# Neural-network predictions for possibly hypothetical materials

When hexagonal RuNi2Ge [P63/mmc] is calculated with ML-PBEsol, the electrical resistivity at 300 K is 34.9 uOhm cm.
When orthorhombic KFe2O3 [Cmcm] is calculated with ML-r²SCAN (remark: without LO-TO splitting), the top zone-centre optical mode is 739 cm-1.